Approximate values from a learned model for real and hypothetical materials (not simulated directly)

When Pm-3m LaPd3(111) on P21/c NdPO4(010) is calculated with ML-r²SCAN+rVV10 with HSE06 band edges (remark: this method failed a lab check; 4f levels left out), the n-type barrier height is 3.01 eV.